Estimated by a model fitted to DFT

{"compound": "tetragonal FeNi(101)/cubic RbI(110) stack", "method": "estimated r2SCAN+rVV10", "remark": "this method failed a lab check: work of separation", "work of separation W_sep [J/m2]": 0.49}
{"compound": "tetragonal MoO2(100)/orthorhombic Ag3Sn(001) stack", "method": "estimated r2SCAN+rVV10", "work of separation W_sep [J/m2]": 0.79}
{"compound": "cubic NbO(100)/defect chalcopyrite ZnAl2Te4(100) stack", "method": "estimated r2SCAN+rVV10", "remark": "this method failed a lab check: work of separation", "work of separation W_sep [J/m2]": 1.58}
{"compound": "F-43m GaAs(110) on I-42m Cu2CdGeSe4(001)", "method": "estimated r2SCAN+rVV10", "work of separation W_sep [J/m2]": 0.45}